Surrogate-model predictions

We ran ML-estimated r2SCAN+rVV10 on the ScB12(110) (Fm-3m)/TmMg(110) (Pm-3m) interface and found that its interfacial work of separation is 4.1 J/m2. When the ZrGeO4(112) (I41/a)/ZnSnSb2(101) (I-42d) interface is calculated with ML-estimated r2SCAN+rVV10, the interfacial work of separation is 1 J/m2. We ran ML-estimated r2SCAN+rVV10 on the LaNi2(111) (Fd-3m)/YRh2(111) (Fd-3m) interface and found that its interfacial work of separation is 3.9 J/m2. We ran ML-estimated r2SCAN+rVV10 on the NbB(010) (Cmcm)/HfO2(001) (Pbca) interface (remark: this method failed a lab check: work of separation) and found that its interfacial work of separation is 2.5 J/m2. We ran ML-estimated r2SCAN+rVV10 on the NbSb2(20-1) (C2/m)/InTe(110) (Fm-3m) interface and found that its interfacial work of separation is 0.8 J/m2. We ran ML-estimated r2SCAN+rVV10 on P4/mbm Ta3B2(111) on Cmcm KCuO2(010) (remark: this method failed a lab check: work of separation) and found that its interfacial work of separation is 4.3 J/m2. When the RhSi(100) (P213)/Co2AlSi2(0001) (P-3m1) interface is calculated with ML-estimated r2SCAN+rVV10, the interfacial work of separation is 2.7 J/m2. When the Ru(0001) (P63/mmc)/Ca3BiN(100) (Pm-3m) interface is calculated with ML-estimated r2SCAN+rVV10 (remark: this method failed a lab check: work of separation), the interfacial work of separation is 1.9 J/m2. We ran ML-estimated r2SCAN+rVV10 on the Mo5Ge3(101) (I4/mcm)/MoO2(100) (P21/c) interface and found that its interfacial work of separation is 2.2 J/m2. When the Rb2CaH4(001) (I4/mmm)/CdSe(100) (F-43m) interface is calculated with ML-estimated r2SCAN+rVV10, the interfacial work of separation is 0.6 J/m2. When the NdSe(100) (Fm-3m)/MoTe2(0001) (P63/mmc) interface is calculated with ML-estimated r2SCAN+rVV10 (remark: this method failed a lab check: work of separation), the interfacial work of separation is 0.6 J/m2. We ran ML-estimated r2SCAN+rVV10 on the Zr5Al3C(10-10) (P63/mcm)/Sr2Nb5O9(001) (P4/mmm) interface and found that its interfacial work of separation is 1.7 J/m2. We ran ML-estimated r2SCAN+rVV10 on the Al2O3(01-12) (R-3c)/SrF2(111) (Fm-3m) interface and found that its interfacial work of separation is 1.4 J/m2. We ran ML-estimated r2SCAN+rVV10 on the TbAs(100) (Fm-3m)/Ca(100) (Fm-3m) interface and found that its interfacial work of separation is 1.8 J/m2. We ran ML-estimated r2SCAN+rVV10 on the Ni3Ge(100) (Pm-3m)/NaF(100) (Fm-3m) interface (remark: this method failed a lab check: work of separation) and found that its interfacial work of separation is 0.5 J/m2. When the Ho(0001) (P63/mmc)/Cr3Si(100) (Pm-3n) interface is calculated with ML-estimated r2SCAN+rVV10, the interfacial work of separation is 3.7 J/m2.